# A fitted model's guesses for materials that may not exist

Cu2Ga2Te3S (space group C2), F on Te's site, in the growth that favours it most
functional: ML-r²SCAN+rVV10 with HSE06 band edges
remark: further charges may be stable
formation energy (EF = Eg/2): 1.95 eV

MnV4O12 (space group C2, monoclinic), molybdenum dopant on a vanadium site (Mo_V)
functional: an ML model of the study of a defect (r²SCAN, against HSE06's band edges)
remark: further charges may be stable
defect formation energy E_f (EF at midgap, most favorable chemical potentials): -0.60 eV

sodium metaphosphate (NaPO3) (space group P-1, triclinic), manganese dopant on a sodium site (Mn_Na), Δμ at the growth limit of lowest defect ΔHf
functional: ML-r²SCAN with HSE06 band edges
remark: further charges may be stable
formation energy (EF = Eg/2): 0.72 eV

In4Sn3O12 (space group P-1), interstitial I
functional: an ML model of the study of a defect (r²SCAN, against HSE06's band edges)
remark: further charges may be stable
defect formation energy E_f (EF at midgap, most favorable chemical potentials): 5.03 eV

K3Al2As3 (space group P21/m, monoclinic), calcium dopant on a potassium site (Ca_K), Δμ at the growth limit of lowest defect ΔHf
functional: ML-r²SCAN+rVV10 with HSE06 band edges
remark: further charges may be stable
formation energy (EF = Eg/2): 0.63 eV

Rb2P2Se3S3 (space group Ibam, orthorhombic), oxygen dopant on a selenium site (O_Se), Δμ at the growth limit of lowest defect ΔHf
functional: ML-r²SCAN+rVV10 with HSE06 band edges
remark: further charges may be stable
formation energy (EF = Eg/2): 0.38 eV

aluminium trifluoride (AlF3) (space group R-3c, rhombohedral), calcium dopant on an aluminum site (Ca_Al), Δμ at the growth limit of lowest defect ΔHf
functional: ML-r²SCAN with HSE06 band edges
remark: further charges may be stable
formation energy (EF = Eg/2): 0.54 eV

Ca4AuSb3 (space group Cc, monoclinic), missing calcium atom (V_Ca), Δμ at the growth limit of lowest defect ΔHf
functional: ML-r²SCAN with HSE06 band edges
remark: further charges may be stable
formation energy (EF = Eg/2): 0.98 eV

Si3Sn2Se8 (space group C2/m), Sn on Se's site, in the growth that favours it most
functional: ML-r²SCAN+rVV10 with HSE06 band edges
remark: further charges may be stable
formation energy (EF = Eg/2): 1.97 eV

GaAl3O6 (space group R-3, rhombohedral), selenium interstitial defect (Se_i)
functional: an ML model of the study of a defect (r²SCAN, against HSE06's band edges, with one trapped carrier's self-interaction removed)
remark: further charges may be stable
defect formation energy E_f (EF at midgap, most favorable chemical potentials): 8.64 eV

BaAgCrSe3 (space group P21/m, monoclinic), silver on the barium site (Ag_Ba), Δμ at the growth limit of lowest defect ΔHf
functional: ML-r²SCAN with HSE06 band edges
remark: further charges may be stable
formation energy (EF = Eg/2): 0.41 eV

La2CuB2P15 (space group P4mm, tetragonal), oxygen dopant on a phosphorus site (O_P), Δμ at the growth limit of lowest defect ΔHf
functional: ML-r²SCAN with HSE06 band edges
remark: further charges may be stable
formation energy (EF = Eg/2): 2.41 eV